Estimates for ideal, clean interfaces

R-3m RbTbS2(10-14) on F-43m CdTe(111)B
functional: estimated r2SCAN+rVV10
ideal work of separation (W_sep): 0.52 J m-2

CdTe (111)B [F-43m] deposited on CdAs2 (100) [I4_122]
functional: estimated r2SCAN+rVV10
ideal work of separation (W_sep): 0.81 J m-2

Nb (111) [Im-3m] deposited on BaMg2As2 (0001) [P-3m1]
functional: estimated r2SCAN+rVV10
remark: this method failed a lab check: work of separation
ideal work of separation (W_sep): 2.52 J m-2

Ir (001)/Ti-terminated Ti3AlC2 (0001) interface
functional: estimated r2SCAN+rVV10
remark: this method has passed no lab check, and failed one on pairs that react
separation work: 6.77 J m-2

LaSF (001) [P4/nmm] deposited on MgO (100) [Fm-3m]
functional: estimated r2SCAN+rVV10
ideal work of separation (W_sep): 0.39 J m-2

SrPd5 (10-10) [P6/mmm] deposited on BaAl2O4 (0001) [P6_322]
functional: estimated r2SCAN+rVV10
remark: this method failed a lab check: work of separation
ideal work of separation (W_sep): 1.55 J m-2

LaNi2 (100) [Fd-3m] deposited on SrO (100) [Fm-3m]
functional: estimated r2SCAN+rVV10
remark: this method failed a lab check: work of separation
ideal work of separation (W_sep): 1.28 J m-2

Pm-3m YMg(100) on P4/mmm SrNb4O6(001)
functional: estimated r2SCAN+rVV10
ideal work of separation (W_sep): 2.14 J m-2

Gd2Sn2O7 (110) [Fd-3m] deposited on NaO (10-10) [P-62m]
functional: estimated r2SCAN+rVV10
ideal work of separation (W_sep): 1.28 J m-2

TbHg (110) [Pm-3m] deposited on AgAlSe2 (101) [I-42d]
functional: estimated r2SCAN+rVV10
remark: this method failed a lab check: work of separation
ideal work of separation (W_sep): 1.61 J m-2

Pb (111)/NbN (001) interface
functional: estimated r2SCAN+rVV10
remark: this method has passed no lab check, and failed one on pairs that react
separation work: 1.04 J m-2

F-43m AlP(100) on P63/mmc CuAlO2(10-10)
functional: estimated r2SCAN+rVV10
ideal work of separation (W_sep): 1.18 J m-2